Rough figures, taken from calculations and perturbed at random.

Turning to Be_Al, Be_Ga or Be_In at the In0.5Al0.5P/In0.5Ga0.5P(001) interface (at a coverage of 1.55 × 10¹⁴ atoms cm⁻²), the approximate DFT-r2SCAN segregation energy E_seg from the In0.5Al0.5P interior amounts to about -0.2 eV.
We report the approximate DFT-r2SCAN single-vacancy formation energy for the rhenium–vacancy pair moving on the tungsten sublattice in cubic W (Im-3m, bcc) (remark: The final single points moved r2SCAN's barrier by +0.27 eV, so it depends on the k-points, or on which electronic state a run finds) as about 3.63 eV.
When the junction between AgTaO3 and Ba0.5Sr0.5Sn0.75Ge0.25O3, coherently strained to (001)-oriented PrScO3 is treated with approximate dielectric-dependent hybrid+SOC, the ΔE_v (AgTaO3 relative to Ba0.5Sr0.5Sn0.75Ge0.25O3) is about 0.62 eV.
In the case of the F impurity in Ni at T = 700 K, the grain boundary segregation energy for the lowest-energy site from approximate DFT-r2SCAN is about -1.58 eV.
Our approximate DFT-r2SCAN estimate of the complex binding energy (positive if bound) for Ga(In)^0 + O(i)^0 -> (Ga(In)–O(i))^0 for the Ga(In)–O(i) complex in bixbyite In2O3 (Ia-3) is about 0.13 eV.
